crystal	space group	system	functional	percentage contribution of tunneling to thermal conductivity
Ra3Ho2Sc2Ga2O12	Imm2	for T = 300 K	ML-DFT-r2SCAN	18.1
BaNd2HgS5	I4/mcm	for T = 300 K	ML-DFT-r2SCAN	25.9